Predictions of a model fitted to DFT:

1L h-BN/NbSe2 by ML-r²SCAN+rVV10 => unrelaxed work of separation 0.27 J/m²
1L phosphorene/graphite by ML-r²SCAN+rVV10 => unrelaxed work of separation 0.34 J/m²
monolayer WSe2 on Ti(0001) by ML-r²SCAN+rVV10 => unrelaxed work of separation 1.61 J/m²
1L ZrS2/Cu(111) by ML-r²SCAN+rVV10 => unrelaxed work of separation 1.16 J/m²